Predictions of a model fitted to DFT for possibly hypothetical materials (not first-principles results).

[ML-r²SCAN with HSE06 band edges] Sc2O3 (Ia-3), Sc-site Zr (Zr_Sc) (remark: further charges may be stable): (+/0) defect level above the top of the valence band = 4.98 eV
[ML-r²SCAN with HSE06 band edges] AlN(0001)/PdCu interface (remark: this method failed a lab check): φBn = 2.73 eV